- Pt2ZnAl (I4/mmm, tetragonal): ML-r2SCAN+rVV10 K0 213 GPa
- Ca2RhAl3(11-20) surface (P6_3/mmc, hexagonal): ML-r2SCAN+rVV10 electron work function 3.6 eV
- AgGa3As2Se2 (P-4m2, tetragonal), O replacing As: ML-HSE06 (remark: further charges may be stable) donor level (+1/0) above Ev 0.8 eV
- C2/c CaGa4O7(20-1) on R-3m Ba2NF(0001): ML-r2SCAN+rVV10 with HSE06 band edges valence-band edge of the film above that of the substrate -3.6 eV
- Mg2Ti3Nb3Fe16 (R3m, rhombohedral): ML-r2SCAN predicted E_gap 0.0 eV
- junction between In0.5Al0.3125Ga0.1875P and In0.1875Al0.3125Ga0.5As0.8125Sb0.1875, (001) orientation, at the in-plane lattice constant of GaAs0.75P0.25: ML-HSE06+SOC (remark: this method failed a lab check) valence-band edge of the first layer above that of the second layer -0.9 eV
- largely disordered YIr on top of amorphous HfO2, interfacial oxygen 7 nm⁻²: ML-r2SCAN (remark: a learned potential made the glass; this method failed a lab check) effective work function of the metal on the dielectric 3.8 eV
- a-Ge25.8B12.7O43N18.4: ML-r2SCAN+rVV10 (remark: a learned potential made the glass) energy of formation ΔEf -1.5 eV per atom
- P213 ZrOS(110) on Pnnm CaCl2(010): ML-r2SCAN+rVV10 with HSE06 band edges valence-band edge of the film above that of the substrate 1.4 eV
- SrSi(PO4)2(11-2) surface (C2/m, monoclinic): ML-r2SCAN γ_surf 0.7 J/m^2
- junction between GaP and AlAsSb (12.5% Sb), (001) orientation, at the in-plane lattice constant of GaAs0.4375P0.5625: ML-HSE06+SOC (remark: this method failed a lab check) conduction-band edge of the second layer above that of the first layer -0.3 eV
- Si (110) with a Nb2AlC overlayer, with Bi segregated at the interface: ML-r2SCAN with HSE06 band edges (remark: this method failed a lab check) electron Schottky barrier 0.2 eV
- C4H5N3Br2 (C2/m, monoclinic): ML-r2SCAN+rVV10 K0 15 GPa
- La2Pt2Zn (P4/mbm, tetragonal): ML-r2SCAN predicted E_gap 0.0 eV
- a-Sn24.5Zn9.5Hf2.6O63.5: ML-r2SCAN+rVV10 (remark: a learned potential made the glass) modulus of elasticity 124 GPa
- largely disordered BiZr on top of amorphous Al2O3: ML-r2SCAN (remark: a learned potential made the glass) unrelaxed work of adhesion 1.2 J/m^2